Values estimated by a neural network for real and hypothetical materials (not simulated directly).

P-3m1 MgO2H2(0001) on I4/mmm Ca4Sb2O(001)
functional: ML-r²SCAN+rVV10 with HSE06 band edges
VBO (film relative to the substrate): -4.24 eV

cubic K₂Se(110)/rutile CoF₂(100)
functional: ML-r²SCAN+rVV10 with HSE06 band edges
VBO (film relative to the substrate): 1.22 eV

P63/mmc InGaO3(10-10) on Pnma K2SO4(100)
functional: ML-r²SCAN+rVV10 with HSE06 band edges
VBO (film relative to the substrate): 0.69 eV

I41/a SrWO4(001) on R-3m Bi2Te3(0001)
functional: ML-r²SCAN+rVV10 with HSE06 band edges
VBO (film relative to the substrate): -2.90 eV

hexagonal MoSe₂(0001)/trigonal SrZn₂P₂(0001), lattice match 2
functional: ML-r²SCAN+rVV10 with HSE06 band edges
VBO (film relative to the substrate): -0.60 eV

hexagonal BN(0001)/trigonal MgAl₂C₂(0001)
functional: ML-r²SCAN+rVV10 with HSE06 band edges
VBO (film relative to the substrate): -2.88 eV

hexagonal InGaO₃(101̄2)/monoclinic CaGa₄O₇(100)
functional: ML-r²SCAN+rVV10 with HSE06 band edges
VBO (film relative to the substrate): -0.49 eV

hexagonal InGaO₃(0001)/tetragonal YPO₄(110)
functional: ML-r²SCAN+rVV10 with HSE06 band edges
VBO (film relative to the substrate): 0.24 eV

orthorhombic CaCl₂(010)/tetragonal Ag₂BaGeS₄(001)
functional: ML-r²SCAN+rVV10 with HSE06 band edges
VBO (film relative to the substrate): -2.81 eV

tetragonal PrSF(001)/cubic HfO₂(110)
functional: ML-r²SCAN+rVV10 with HSE06 band edges
remark: 4f levels left out
VBO (film relative to the substrate): 0.24 eV

orthorhombic RuP₂(010)/pyrochlore Ca₂Ta₂O₇(110)
functional: ML-r²SCAN+rVV10 with HSE06 band edges
VBO (film relative to the substrate): 1.06 eV

tetragonal InGaP₂(100) [zincblende (110)]/orthorhombic SrHfO₃(010)
functional: ML-r²SCAN+rVV10 with HSE06 band edges
VBO (film relative to the substrate): 2.63 eV

I-42d ZnGeAs2(110) on Fm-3m PbSe(100)
functional: ML-r²SCAN+rVV10 with HSE06 band edges
VBO (film relative to the substrate): 0.06 eV

orthorhombic Sb₂S₃(100)/cubic BAs(110)
functional: ML-r²SCAN+rVV10 with HSE06 band edges
VBO (film relative to the substrate): -0.98 eV

cubic BaZrO₃(100)/cubic ZnAl₂O₄(110)
functional: ML-r²SCAN+rVV10 with HSE06 band edges
VBO (film relative to the substrate): 1.07 eV

P63/mmc WSe2(0001) on Cmc21 BaZnF4(010), fit 2
functional: ML-r²SCAN+rVV10 with HSE06 band edges
VBO (film relative to the substrate): 4.07 eV